Within ML-r²SCAN+rVV10, AlB2-type ThNi₂(101̄0)/trigonal PtSe₂(0001) is found to have a shortest film–substrate distance of 2.24 angstrom.
Within ML-r²SCAN+rVV10, Pnma BaCu2S2(001) on P4/nmm LaSF(001) is found to have a shortest film–substrate distance of 2.28 angstrom.
orthorhombic perovskite SrNbO₃(101)/cubic ZrRu(110) was studied in ML-r²SCAN+rVV10, where its shortest film–substrate distance equals 2.14 angstrom.
Within ML-r²SCAN+rVV10, I4/mmm TiGa3(112) on R3m BaTiO3(11-20) is found to have a shortest film–substrate distance of 1.88 angstrom.
Within ML-r²SCAN+rVV10, orthorhombic CaNb₂O₄(011)/cubic Si(100), lattice match 3 is found to have a shortest film–substrate distance of 2.23 angstrom.
Within ML-r²SCAN+rVV10, B1 LiF(100)/orthorhombic AlGaN₂(010) [wurtzite (10-10)], lattice match 2 is found to have a shortest film–substrate distance of 1.95 angstrom.
monoclinic BaBiO₃(111)/hexagonal CuI(0001)A was studied in ML-r²SCAN+rVV10, where its shortest film–substrate distance equals 1.87 angstrom.
orthorhombic MoO₃(100)/cubic ScS(100) was studied in ML-r²SCAN+rVV10, where its shortest film–substrate distance equals 1.95 angstrom.
Within ML-r²SCAN+rVV10, rhombohedral ZnPtF₆(011̄2)/trirutile-type MgTa₂O₆(101) is found to have a shortest film–substrate distance of 1.96 angstrom.
Within ML-r²SCAN+rVV10, orthorhombic RuP₂(101)/rhombohedral MoS₂(0001) is found to have a shortest film–substrate distance of 2.46 angstrom.
Within ML-r²SCAN+rVV10, cubic YN(100)/cubic Pd₃Sn(111) is found to have a shortest film–substrate distance of 2.22 angstrom.
Within ML-r²SCAN+rVV10, trigonal ZrTe₂(0001)/cubic AgCl(100), lattice match 2 is found to have a shortest film–substrate distance of 2.98 angstrom.
Fm-3m Ca(110) on R-3 Zn2SiO4(21-31) was studied in ML-r²SCAN+rVV10, where its shortest film–substrate distance equals 2.15 angstrom.
Within ML-r²SCAN+rVV10, hexagonal CdSe(112̄0)/orthorhombic SrN₆(011) is found to have a shortest film–substrate distance of 2.42 angstrom.
Pm-3n W(110) on Fm-3m PbS(100) was studied in ML-r²SCAN+rVV10, where its shortest film–substrate distance equals 2.37 angstrom.
cubic AlP(110)/cubic Mg₂Sn(111) was studied in ML-r²SCAN+rVV10, where its shortest film–substrate distance equals 2.53 angstrom.
hexagonal Co(0001)/hexagonal Hf(0001) was studied in ML-r²SCAN+rVV10, where its shortest film–substrate distance equals 2.49 angstrom.
tetragonal GeO₂(110)/zircon-type HfSiO₄(110) was studied in ML-r²SCAN+rVV10, where its shortest film–substrate distance equals 1.93 angstrom.
tetragonal MgF₂(100)/cubic Ge(110) was studied in ML-r²SCAN+rVV10, where its shortest film–substrate distance equals 2.16 angstrom.
P63/mmc Cr2AlC(0001) on R-3m CuInO2(01-12) was studied in ML-r²SCAN+rVV10, where its shortest film–substrate distance equals 1.91 angstrom.
rhombohedral Bi₄Te₃(101̄1)/monoclinic La₂SiO₅(101̄) was studied in ML-r²SCAN+rVV10, where its shortest film–substrate distance equals 2.38 angstrom.
R-3m SrNiF6(11-20) on Fd-3m Si(100), fit 3 was studied in ML-r²SCAN+rVV10, where its shortest film–substrate distance equals 1.58 angstrom.
Within ML-r²SCAN+rVV10, P-4m2 CdZnTe2(100) [zincblende (110)] on Pnma LaYO3(110) is found to have a shortest film–substrate distance of 1.95 angstrom.
Pm-3m VRh3(110) on Fm-3m CaS(100) was studied in ML-r²SCAN+rVV10, where its shortest film–substrate distance equals 2.38 angstrom.
Within ML-r²SCAN+rVV10, orthorhombic ScAlN₂(010) [wurtzite (10-10)]/orthorhombic InGaN₂(010) [wurtzite (10-10)], lattice match 2 is found to have a shortest film–substrate distance of 2.08 angstrom.
cubic BaF₂(110)/hexagonal Ti₂AlC(0001) was studied in ML-r²SCAN+rVV10, where its shortest film–substrate distance equals 2.04 angstrom.
Within ML-r²SCAN+rVV10, cubic Rb₂TeCl₆(100)/β-TeO₃(011̄2) is found to have a shortest film–substrate distance of 2.34 angstrom.
Within ML-r²SCAN+rVV10, orthorhombic Ba₂ZnSb₂(010)/monoclinic As₂Se₃(010) is found to have a shortest film–substrate distance of 3.06 angstrom.
Within ML-r²SCAN+rVV10, Pm-3m AuZn(110) on P63/m Ti3Se4(10-10) is found to have a shortest film–substrate distance of 2.55 angstrom.
face-centered cubic Pd(111)/rhombohedral RbTmO₂(101̄4) was studied in ML-r²SCAN+rVV10, where its shortest film–substrate distance equals 2.16 angstrom.
tetragonal Ti₄O₅(001)/hexagonal BN(0001) was studied in ML-r²SCAN+rVV10, where its shortest film–substrate distance equals 2.74 angstrom.
tetragonal MgF₂(100)/trigonal PtSe₂(0001) was studied in ML-r²SCAN+rVV10, where its shortest film–substrate distance equals 2.97 angstrom.